Machine-learning estimates, not calculations

Calculations on Fe_Sn-Cu_i in tetragonal OSn with ML-predicted HSE06 yield a complex binding energy (energy cost of separating the pair) for E_F at midgap of 0.21 eV.

Calculations on a vacancy of P next to interstitial F in zinc-blende InP [F-43m] with estimated HSE06 (remark: shallow levels aren't counted) yield a (2+/0) level relative to the valence band maximum of 0.43 eV.

Calculations on V_Hf-V_Hf in monoclinic ordered Hf0.5Zr0.5O2 [Pc, no. 7] (ordered mixed crystal) with surrogate HSE06 yield a complex binding energy (energy cost of separating the pair) for (V_Hf-V_Hf) (q = -3) from V_Hf (q = -2) + V_Hf (q = -1) of 1.27 eV.

Calculations on B on In's site next to W on Ga's site in CuAu-I ordered InGaAs2 [P-4m2] (an ordered alloy) with surrogate HSE06 yield a complex binding energy (energy cost of separating the pair) for (B_In-W_Ga) (q = +1) from B_In (q = 0) + W_Ga (q = +1) of 0.03 eV.

With estimated HSE06, we obtain for Be on Al's site next to Zn on Al's site in α-Al2O3 [R-3c] a complex binding energy (energy cost of separating the pair) for (Be_Al-Zn_Al) (q = +1) from Be_Al (q = +1) + Zn_Al (q = 0) of 0.5 eV.

Calculations on carbon interstitial migration in trigonal GeO2 [P3121, no. 152] (α-quartz, -2 charge state) with ML-r2SCAN yield a migration barrier of 1.77 eV.

With ML-predicted HSE06, we obtain for F_O-C_i in monoclinic Ga2O3 a complex binding energy (energy cost of separating the pair) for neutral pair from neutral constituents of 0.35 eV.

With surrogate HSE06, we obtain for Cl_O-Li_Zr in baddeleyite (O2Zr) (remark: shallow levels aren't counted) a (2+/0) level relative to the valence band maximum of 0.86 eV.

Calculations on Ga_Y-Zr_Y in cubic O3Y2 with estimated HSE06 (remark: shallow levels aren't counted) yield a (-/2-) level relative to the valence band maximum of 5.48 eV.

With estimated r2SCAN, we obtain for carbon-vacancy-assisted migration of carbon-site fluorine in hexagonal CSi [P63mc, no. 186] (4H, -1 charge state) a migration barrier of 3.81 eV.

Calculations on Fe_Hf-V_O in monoclinic HfO2 with ML-estimated HSE06 (remark: shallow levels aren't counted) yield a (3+/2+) level relative to the valence band maximum of 0.12 eV.

Calculations on Cu_In-Mo_In in bixbyite In2O3 with surrogate HSE06 yield a complex binding energy (energy cost of separating the pair) for neutral pair from neutral constituents of 3.6 eV.